Within ML-PBE0, rhombohedral Nd2ScBO6 (R-3c) (remark: without LO-TO splitting) is found to have an ω_max(Γ) of 1022 cm⁻¹.
Within ML-DFT (r2SCAN), monoclinic Gd2NiO4 (C2/m) (remark: without LO-TO splitting) is found to have an ω_max(Γ) of 645 cm⁻¹.